Machine-learning estimates for real and hypothetical materials (not first-principles results).

tetragonal LuPO4(100) with a tetragonal MgF2(110) overlayer | ML-r2SCAN+rVV10 with HSE06 band edges | conduction offset (film less substrate) -0.63 eV
Mn5Ga4Fe6Ge4Ru3 in Pmm2 | ML-r2SCAN meta-GGA | interband ε2 (0.75 eV) 37.1
CuPoO3 in Pnma, T = 300 K | ML-r2SCAN meta-GGA | heat capacity weighted anharmonic linewidth percent of frequency 2.87
Ca2GePt3In4 in P-4m2 | ML-r2SCAN meta-GGA | unscreened plasma energy of free electrons 4.70 eV
Ba2LaY3Cu3Ag3 in P1 | ML-r2SCAN meta-GGA | sunlight absorbed by an opaque piece 40.3 %
Zn4Sn4As6PN in P2/m | ML-r2SCAN+rVV10 | Young's modulus 91 GPa
Co2(PO4)Cl in P2_1/m | ML-r2SCAN+U and HSE06 | highest polar longitudinal frequency 1221 cm-1
HgMg3As2Br2 in P2/m | ML-r2SCAN+rVV10 | volume 26.9 Å³/atom
MgSc2Te4 in Fd-3m | ML-r2SCAN meta-GGA | highest phonon frequency 281 cm-1
Se2MnC2 in C2/m | ML-r2SCAN meta-GGA | longitudinal sound speed 3.20 km/s
cubic ZnSe(110) with a trigonal SnSe2(0001) overlayer | ML-r2SCAN+rVV10 with HSE06 band edges | conduction offset (film less substrate) -1.40 eV
La2Pt2Al in C2/c | ML-r2SCAN meta-GGA | cohesive energy 5.70 eV/atom
CBiO3 in R3c | ML-r2SCAN+U | estimated least direct gap slope with log volume 0.90 eV
NiTe8PPd9Pt in Cmmm | ML-r2SCAN meta-GGA | lowest plasmon 16.3 eV
Cs4Rb6Ag20Se15 in Pna21 | ML-r2SCAN meta-GGA | gap slope with pressure 11 meV/GPa
Na3SbO3 in I-43m, H_i center, defect formation energy minimized over growth conditions | ML-r2SCAN with HSE06 band edges (remark: further charges may be stable) | formation energy with Fermi level at valence band top (charge -1) 4.42 eV
CoMnZn2 in Fm-3m | ML-r2SCAN meta-GGA | size of the spin polarisation at Fermi level 19.7 %
Ti4Ir3Zn in Pmmm | ML-r2SCAN meta-GGA | sunlight absorbed by an opaque piece 42.1 %
Ba3PbNiO6 in R-3c | ML-r2SCAN+U and HSE06 | strongest infrared line 283 cm-1
AlSb/InAs0.125P0.5625Sb0.3125 interface grown on InAs0.5625Sb0.4375(110) | ML-HSE06 + SOC | estimated first layer's gap 1.43 eV
V5NAs3 in P6_3/mcm | ML-r2SCAN meta-GGA | rms Fermi velocity 1.78 ×10⁵ m/s
V2As in P4/nmm | ML-r2SCAN meta-GGA | wavelength (dip in reflectance) 458 nm
Sr4Sb in I4/mmm | ML-r2SCAN+rVV10 | sunlight absorbed by an opaque piece 58.3 %
BaCaRuSn in R3m | ML-r2SCAN+rVV10 | interband ε2 (1 eV) 22.4